Estimated by a model fitted to DFT

compound	method	remark	work per unit area to separate the interface into two free surfaces [J m-2]
Fd-3m LaPt2(110) on Cmcm La3TaO7(001)	ML-r2SCAN+rVV10	this method failed a lab check: work of separation	1.56
CuGaSe₂(110) grown on AgCl(110)	ML-r2SCAN+rVV10	-	0.83
Ti₃B₄(001) grown on Cr₅B₃(101)	ML-r2SCAN+rVV10	-	4.65
As₂Te₃(001) grown on ZnO₂H₂(010)	ML-r2SCAN+rVV10	-	0.42
P63/mmc PtSb(10-11) on P63/mmc Ru(10-10)	ML-r2SCAN+rVV10	-	3.34
I4/mmm VNi3(112) on Fm-3m Au(100)	ML-r2SCAN+rVV10	-	3.47
ScNiSb(110) grown on CdZnTe₂(001) [zincblende (100)]	ML-r2SCAN+rVV10	-	1.05
MnGa(001) grown on NdGa₂(101̄2)	ML-r2SCAN+rVV10	-	2.73